- Cs2SrCeO4 [P2/m], (11-1) surface: ML-r²SCAN r²SCAN ΔE_ads(H) -0.47 eV
- Ti4MnS10(101) surface [I41/a, No. 88]: an ML model of the study of adsorption in HSE06 (starting from r2SCAN's structures) HSE06 adsorption energy of H2O -0.63 eV